Estimates, from a fitted model

Update: Fe0.92Co0.08 ML-estimated Debye temperature is 440 K. Update: LaCsTe2 (No. 166) ML-estimated Debye temperature is 150 K. Update: Ta0.093Nb0.837Te2 ML-estimated Debye temperature is 210 K.